Estimated by a model fitted to DFT

At the ML-predicted r2SCAN+rVV10 level, hexagonal Ta5N6(0001) deposited on hexagonal TaB2(0001) shows a work of separation W_sep of 3.55 J/m2.